Machine-learning estimates, not calculations

Q: What does estimated r2SCAN+rVV10 give for the tetragonal SrAu2O4(112)/monoclinic ZnV2O6(10-1) interface?
A: The work of separation (WoS) is 0.98 J/m2.

Task: estimate the estimated r2SCAN+rVV10 result for the tetragonal Cr5B3(101)/defect chalcopyrite ZnAl2Se4(100) interface (remark: this method failed a lab check: work of separation).
Answer: work of separation (WoS) 1.76 J/m2

Task: estimate the estimated r2SCAN+rVV10 result for I41md NbP(103) on P-1 Bi4O7(010) (remark: this method failed a lab check: work of separation).
Answer: work of separation (WoS) 0.55 J/m2

Task: estimate the estimated r2SCAN+rVV10 result for the cubic LaNi2(100)/monoclinic BiVO4(010) interface (remark: this method failed a lab check: work of separation).
Answer: work of separation (WoS) 1.95 J/m2